Machine-learning estimates, not calculations

estimated HSE06 run on ferroelectric orthorhombic hafnium oxide, silver-for-hafnium substitution adjacent to a nitrogen-for-oxygen substitution finished: pairing energy for neutral pair from neutral constituents (positive = bound) = 3.73 eV